## triclinic Cr7O2N5 (P-1)
ML-r2SCAN results
shear modulus: 142 GPa

## Ca2Pd3O8 (R-3m), (0001) surface, from the bulk band edges
ML-r2SCAN results
ionization energy: 3.43 eV

## Co3Mo in contact with amorphous Al2O3, interfacial oxygen 4.5 nm⁻²
ML-r2SCAN results
remark: a learned potential made the glass; this method failed a lab check
effective work function: 5.04 eV

## monoclinic Li32ScHf15N31 (Cm)
ML-r2SCAN results
formation energy: -1.33 eV/atom

## GaN with an amorphous Sc0.5Ta0.5O1.45N0.36 overlayer
ML-r²SCAN with hybrid band edges results
remark: a learned potential made the glass; this method failed a lab check
electron barrier: 1.04 eV

## monoclinic ZnH2C4O4 (C2/c), chlorine dopant on an oxygen site
an ML model of the study of a defect (r²SCAN, against HSE06's band edges) results
remark: further charges may be stable
defect's formation energy in mid-gap, under the growth that favours it: 1.73 eV

## GaN with an amorphous Hf0.9Si0.1O2 overlayer
ML-r²SCAN with hybrid band edges results
remark: a learned potential made the glass; this method failed a lab check
electron barrier: 2.10 eV

## monoclinic La2NiCoO6 (P2_1/c)
ML-r²SCAN+U and HSE06 results
static dielectric constant: 22.6

## ZnS(110)–Rh2Si interface
ML-r2SCAN results
interface energy: 1.37 J/m²

## amorphous Zn0.53Ge0.47O1.47
ML-r²SCAN+rVV10 results
remark: a learned potential made the glass
density: 4.92 g/cm³

## Be2GaPN4 (I-42m)
ML-HSE06 with spin-orbit coupling where it matters, over all directions results
mean electron effective mass: 0.43 m_e

## La23Se32 (P1)
ML-r²SCAN+rVV10 results
estimated band gap: 0.00 eV

## monoclinic Pd4SnTe5 (C2/m)
ML-r2SCAN results
formation energy: -0.34 eV/atom

## orthorhombic GdPbO3 (Pnma)
ML-r²SCAN+U results
remark: without LO-TO splitting
highest zone-center phonon frequency: 544 cm-1

## triclinic Y10MnPd(PO4)4 (P1)
ML-r2SCAN results
formation energy: -3.14 eV/atom

## orthorhombic TcAl2TeO8 (Cmmm), at 300 K
ML-r²SCAN+U results
isotopically pure lattice thermal conductivity: 32 W/(m K)

## YVO4(110) covered by Fe(110)
ML-r²SCAN+rVV10 with HSE06 band edges results
electron barrier: 0.41 eV

## NbCu2Hg6 (C2/m), (100) surface
ML-PBEsol results
work function: 4.28 eV

## orthorhombic La2Ni9Al (Cmmm)
ML-r2SCAN results
estimated band gap: 0.00 eV

## amorphous Si0.09Te0.6S0.31
ML-r²SCAN with HSE06's shift results
remark: a learned potential made the glass; this method failed a lab check
estimated Tauc gap: 0.66 eV

## VAu2 on GaN(10-10)
ML-r2SCAN results
interface energy: 1.17 J/m²

## cubic LiYAlNi3C6 (F-43m)
ML-r²SCAN+rVV10 results
estimated band gap: 0.00 eV

## triclinic Re2O2Br3 (P-1)
ML-r²SCAN+U results
hole mass: 3.7 m_e

## monolayer GaTe on Nb2CS2
ML-r²SCAN+rVV10 results
unrelaxed work of separation: 0.27 J/m²